Estimated by a model fitted to DFT

{"compound": "Fe4N(110)/YSi(010) junction", "method": "surrogate r²SCAN+rVV10", "separation work [J/m^2]": 2.98}